Estimated by a model fitted to DFT

With ML-estimated r2SCAN, we obtain for the +2 state of the Zr interstitial in YOF in R-3m (rhombohedral) an energy barrier for diffusion (excluding formation) of 1.82 eV. Calculations on the Cu_Hf-K_i complex in HfO2 in Pca21 with ML-predicted HSE06 yield an energy released by the reaction Cu_Hf(-1) + K_i(+1) → Cu_Hf–K_i(0) of 1.18 eV. Calculations on W on Ge's site next to a vacancy of Ge in rutile GeO2 with ML-predicted HSE06 yield an energy lowering upon pairing, W_Ge(+2) + v_Ge(-2) → W_Ge–v_Ge(0) of 2.88 eV. With ML-estimated HSE06, we obtain for Y on the Ga site next to a Ga_i interstitial in β-Ga2O3 in C2/m (remark: shallow levels aren't counted) a transition level above valence band (+3/+1) of 3.61 eV. With ML-r2SCAN, we obtain for Au interstitial in the +2 charge state in hafnon, HfSiO4 a migration barrier of 0.52 eV. Calculations on the first-neighbour pair formed by the Cu interstitial and a single Ga atom replacing Al in θ-Al2O3 in C2/m with ML-HSE06 yield a binding energy for all-neutral constituents of 0.32 eV. With estimated HSE06, we obtain for Sc on Al's site next to Sr on Al's site in wurtzite AlN (remark: shallow levels aren't counted) a thermodynamic charge transition level (0/-1) from the valence band of 1.25 eV. With ML-estimated HSE06, we obtain for the 1NN complex of the V_Zr defect with a vacant Zr site in m-ZrO2 a binding energy of the pair in charge state -6 of -0.1 eV.